Neural-network predictions (not calculations).

We ran ML-r2SCAN on La5Tl2 (Pnma) and found that its estimated E_g is 0.00 eV.

We ran ML-HSE06+SOC on the interface of Ge with Si1−xGex (x = 0.125), coherently strained to (001)-oriented Si (remark: this method failed a lab check) and found that its valence band offset (Ge relative to Si0.875Ge0.125) is 0.93 eV.

We ran ML-r2SCAN+rVV10 on non-crystalline Si-B-O-N (cation ratio Si:B = 79:21, N/(N+O) = 0.36) (remark: a learned potential made the glass) and found that its tensile modulus is 109 GPa.

When Tl2Mn3S6 (I4/mmm, No. 139) is calculated with ML-r2SCAN, the shear modulus is 15.2 GPa.